Compound & Space group & Case & Functional & Remark & Result \\
\hline
CaOHCl & Pnma & - & ML-r2SCAN & without LO-TO splitting & ω$_{max}$(Γ) 3775 cm⁻¹ \\
Ta3Mo4 & R-3m & (10-17) surface & ML-r2SCAN & - & workfunction 4.31 eV \\
Mg$_{2}$SrCl$_{3}$F$_{3}$ & C2/m & - & ML-r2SCAN+U & - & shear elastic modulus 20.4 GPa \\
AgPd$_{4}$Ca & F-43m & - & ML-r2SCAN & - & room-temperature resistivity 14.5 micro-ohm cm \\
C12H15BrP2O4 & C2 & - & ML-r2SCAN+rVV10 & - & formation energy -0.33 eV per atom \\
single-layer MoTe$_{2}$ in contact with Al (111) & - & - & ML-r2SCAN+rVV10 & - & ideal work of separation (unrelaxed) 0.43 J/m^2 \\
AuGa on an AlGaSb$_{2}$ (110) substrate & - & - & ML-r2SCAN with HSE06 band edges & this method failed a lab check & n-type Schottky barrier 0.55 eV \\
PuSrKF$_{6}$ & P-31c & - & ML-r2SCAN and HSE06 & - & ion-clamped dielectric constant 2.03 \\
junction between BaTiO$_{3}$ and K$_{0.5}$Ag$_{0.5}$NbO$_{3}$, strained to CaTiO$_{3}$ (001) & - & - & an ML model of a dielectric-dependent hybrid + spin-orbit coupling & this method failed a lab check & conduction band offset (K$_{0.5}$Ag$_{0.5}$NbO$_{3}$ relative to BaTiO$_{3}$) -0.50 eV \\
SnCr$_{8}$As$_{2}$ & P-1 & - & ML-r2SCAN & - & free-carrier plasma frequency 1.52 eV \\
In$_{2}$Rh$_{2}$Ba & C2/m & - & ML-r2SCAN & - & intraband plasma energy at the r2SCAN level 3.11 eV \\
amorphous TaHfSiO$_{x}$N$_{y}$ (Ta:Hf:Si = 74:21:5, O:N = 88:12) & - & - & ML-r2SCAN+rVV10 & a learned potential made the glass & ΔE$_{form}$ -2.95 eV per atom \\